A fitted model's guesses for real and hypothetical materials

ML-r2SCAN meta-GGA run on Sn4SeS5 (C2/m, No. 12) finished: plasma energy ħω_p (r2SCAN) = 2.63 eV